ML estimates for materials that may not exist:

According to ML-r²SCAN, Al2Hf2O7(111) in C2/m has an IP of 6.88 eV.
According to ML-r²SCAN, Ca2HfF8(101) in I-42m has an IP of 8.92 eV.
According to ML-r²SCAN+rVV10, the (100) surface of Cs2CdBr4 in P21/c has an IP of 6.15 eV.
At the ML-r²SCAN level, KSrAsO4·8H2O(110) in I41md shows an IP of 6.20 eV.
According to ML-r²SCAN+U, orthorhombic neodymium chromite(121) (remark: 4f levels left out) has an IP of 5.30 eV.
According to ML-r²SCAN, Ba3CaMg8O12(100) in C2/m has an IP of 3.46 eV.
According to ML-r²SCAN, CsCuS(10-1) in C2/m has an IP of 3.09 eV.
According to ML-r²SCAN+rVV10, BiSc3Se6(201) in P21/m has an IP of 5.57 eV.
According to ML-r²SCAN, Bi2Ge2Te5(10-11) in P-3m1 has an IP of 5.01 eV.
At the ML-r²SCAN level, LiBiTe2(11-20) in R-3m shows an IP of 5.04 eV.
At the ML-r²SCAN level, Mg3Sb6Te2Se4S6(310) in Cc shows an IP of 5.41 eV.
According to ML-r²SCAN, La4FeSi5O18(103) in Pm has an IP of 6.38 eV.
At the ML-r²SCAN level, InAgCl2(11-1) in C2/c shows an IP of 5.65 eV.
According to ML-r²SCAN, the (010) surface of BeAlO(PO4) in Pnma has an IP of 8.04 eV.
At the ML-r²SCAN+rVV10 level, the (10-14) surface of CsNdSe2 in R-3m (remark: 4f levels left out) shows an IP of 4.55 eV.
At the ML-r²SCAN level, BeGa2HfN4(010) in Pc shows an IP of 5.08 eV.
At the ML-r²SCAN+rVV10 level, BeMn3Te4(100) in P-43m shows an IP of 5.61 eV.
According to ML-r²SCAN, Mg4TeS3(010) in Pmn21 has an IP of 6.30 eV.
According to ML-r²SCAN+rVV10, BaMnP2S8(010) in Ima2 has an IP of 5.98 eV.
At the ML-r²SCAN level, NaVN2(101) in I-42d shows an IP of 3.78 eV.
At the ML-r²SCAN+rVV10 level, Cs2KSbF6(010) in Pm shows an IP of 5.69 eV.
According to ML-r²SCAN+rVV10, the (11-20) surface of ScBr3 (scandium bromide) in R-3m has an IP of 7.53 eV.
At the ML-r²SCAN+rVV10 level, Na2Li2MgSn2S6(10-11) in P3 shows an IP of 4.90 eV.
According to ML-r²SCAN, WMo2S6(001) in Cmcm has an IP of 5.67 eV.
At the ML-r²SCAN level, the (01-12) surface of TlPdF6 in R-3 shows an IP of 8.48 eV.
According to ML-r²SCAN, Mg3ScN3(13-2) in Cc has an IP of 3.59 eV.
According to ML-r²SCAN+rVV10, PbLuCuS3(112) in Cmcm has an IP of 4.81 eV.
At the ML-r²SCAN level, Sc2MnSiNi7O14(021) in Cc shows an IP of 4.95 eV.
According to ML-r²SCAN, Fe2MoO6(110) in P42/mnm has an IP of 7.19 eV.
According to ML-r²SCAN+rVV10, Mg2SeI2(0001) in P-3m1 has an IP of 6.19 eV.
At the ML-r²SCAN+rVV10 level, BaIn2Te4(100) in P4/nbm shows an IP of 5.74 eV.
According to ML-r²SCAN, the (001) surface of SrZn7Sb2Te4I2 in P-1 has an IP of 5.30 eV.